Surrogate-model predictions

[ML-r²SCAN+rVV10] film of TiH₂(101) [I4/mmm] on TiRu(110) [Pm3̄m]: work of interfacial separation = 3.3 J/m^2
[ML-r²SCAN+rVV10] SnO(001) (litharge type)/Tl(0001) interface (remark: this method failed a lab check: a work of adhesion's change between two substrates): work of separation (WoS) = 0.4 J/m^2
[ML-r²SCAN+rVV10] Sc-terminated ScB₂(112̄1) (aluminium diboride type)/Pd(001) interface (remark: this method has passed no lab check, and failed one on pairs that react): work of separation (WoS) = 3.9 J/m^2
[ML-r²SCAN+rVV10] film of Hf(0001) [P6₃/mmc] on CsGeI₃(112̄0) [R3m] (remark: this method failed a lab check: work of separation): work of interfacial separation = 1.8 J/m^2
[ML-r²SCAN+rVV10] film of Ir(100) [Fm3̄m] on Cu₂CdSiTe₄(103) [I4̄2m] (remark: this method failed a lab check: work of separation): work of interfacial separation = 3.2 J/m^2
[ML-r²SCAN+rVV10] film of Na(110) [Im3̄m] on SrAl₄O₇(100) [C2/c] (remark: this method failed a lab check: work of separation): work of interfacial separation = 0.7 J/m^2
[ML-r²SCAN+rVV10] Fm-3m TbTe(100) on F-43m GaN(100) (remark: this method failed a lab check: work of separation): work of interfacial separation = 2.8 J/m^2
[ML-r²SCAN+rVV10] P63/mmc Cd(10-10) on C2/m Nb2Se(001): work of interfacial separation = 1 J/m^2
[ML-r²SCAN+rVV10] film of HfSe₂(0001) [P3̄m1] on CaPtO₃(010) [Cmcm]: work of interfacial separation = 1 J/m^2
[ML-r²SCAN+rVV10] film of Li₂Se(110) [Fm3̄m] on K₂PtCl₄(201) [P4/mmm]: work of interfacial separation = 0.2 J/m^2
[ML-r²SCAN+rVV10] film of CoSi(100) [P2₁3] on ZrNi₃(101̄0) [P6₃/mmc]: work of interfacial separation = 4.1 J/m^2
[ML-r²SCAN+rVV10] I222 Ag2BaSnSe4(010) on P63mc CdSe(10-10): work of interfacial separation = 0.4 J/m^2